Approximate values: calculated results with some random noise added.

Checked the approximate HSE06 + SOC band offset VBM(first layer) − VBM(second layer) for the Al0.1875Ga0.8125As0.75P0.25–Ga0.375Al0.625As heterointerface on GaAs(110) and got about 0.22 eV.
With the approximate HSE06 functional, the E_b for neutral defects (> 0 is attractive) for a vacancy–sodium defect pair (VZn–NaZn) in cubic ZnS (remark: the host may rearrange around Na_Zn–v_Zn(0); Na_Zn–v_Zn can rearrange into a lower defect) works out to about 1.8 eV.
Estimated 3D migration energy E_m (upper bound) for Zr migration by the interstitial mechanism in HfO2 (Pca21, polar orthorhombic, charge +4) (remark: r2SCAN's barrier changed by +0.48 eV from the smaller supercell to the larger, so it may not be converged in the cell's size) (approximate r²SCAN): 3.4 eV.
If you need the migration barrier in all three dimensions for Re migration by the vacancy mechanism in CoSi2 (Fm-3m, fluorite-type, on Co's site, paired with a vacancy of Co), approximate r²SCAN gives about 2.75 eV.
For the work of separation of V2GaC(0001) on a Pd4Se(100) substrate, approximate r²SCAN+rVV10 yields about 4.79 J/m^2.
Checked the approximate r²SCAN+rVV10 with HSE06 band edges band offset VBM(bottom layer) − VBM(top layer) for ZrNBr on In2Se3-oct (remark: this method failed a lab check: barrier for holes) and got about -0.02 eV.
The (-/+) charge transition level above the VBM for As on Ge's site next to Si on Ge's site in rutile GeO2 (P42/mnm), according to approximate HSE06, is about 3.9 eV.
Q: What is the approximate r²SCAN ΔE_seg per defect for a Σ5(210) grain boundary in Cu with O in hole 1? A: about -0.68 eV.
For the band offset CBM(second layer) − CBM(first layer) for the Ga0.375In0.625P–Ge0.96875Si0.03125 heterointerface on GaAs(110) (remark: this method failed a lab check: barrier for electrons), the approximate HSE06 + SOC value is about -0.31 eV.
According to approximate HSE06, the dopant energy at the interface relative to that in bulk Si0.75Ge0.25 for Zn replacing Ge or Si at the interface between Si0.75Ge0.25 and the Si(001) substrate (1.69×10¹⁴ per cm²) (remark: the alloy is an ordered stand-in) equals 0.1 eV.
Our approximate r²SCAN estimate of the work of separation with slabs frozen at the interface geometry for largely disordered AuTl on a HfO2 substrate, interfacial oxygen 7 nm⁻² (remark: a learned potential made the glass) is about 2.80 J/m^2.
The table lists the approximate r²SCAN migration barrier in all three dimensions for diffusion of interstitial fluorine in CdTe (q = -1) as about 1.23 eV.
In the case of Mg replacing Ga or In at the interface of In0.25Ga0.75N grown on GaN(0001) (2.85×10¹⁴ per cm²), the dopant energy at the interface relative to that in bulk In0.25Ga0.75N from approximate HSE06 is 0.00 eV.
Question: For Cu on amorphous Al2O3 (remark: a learned potential made the glass), what is the work of separation with slabs frozen at the interface geometry in approximate r²SCAN? Answer: 1.1 J/m^2.
For silicon contacted by amorphous Ti0.50Si0.50 (sample 14) with S in place of Si at site 1 of plane 2 (4 neighboring Si atoms), the ΔE_seg (bulk reference) at the approximate r²SCAN (VASP, relaxed) level of theory is -1.86 eV.
System: a zirconium–zirconium defect pair (ZrSc–ZrSc) in cubic Sc2O3; functional: approximate HSE06; (0/2+) charge transition level below the CBM: about 0.6 eV.
In this work, the E_b for neutral defects (> 0 is attractive) for Be on Ga's site next to interstitial Ga in beta-Ga2O3 (C2/m) (remark: Be_Ga–Ga_i(+2) has rearranged away from the named sites) at the approximate HSE06 level is 4.8 eV.
